Machine-learning estimates, not calculations

compound, theory, remark, work of separation [J/m²]
cubic RuAl(100) on cubic ScF3(100), ML-predicted r2SCAN+rVV10, this method failed a lab check: work of separation, 0.8
hexagonal Sr(0001) on CsCl-type HoHg(111), ML-predicted r2SCAN+rVV10, -, 1.5
pyrochlore Lu2Sn2O7(110) on cubic Li2S(110), ML-predicted r2SCAN+rVV10, -, 1
monoclinic ScTaO4(010) on tetragonal Bi2OS2(001), ML-predicted r2SCAN+rVV10, -, 0.5